Estimated by a model fitted to DFT

Calculations on Fm-3m Al(111) on Cmcm SrSn(001) with ML-predicted r²SCAN+rVV10 yield a work of separation of 1.11 J/m².

With ML-predicted r²SCAN+rVV10, we obtain for MnF2 (110) covered by KAs (001) a work of separation of 0.74 J/m².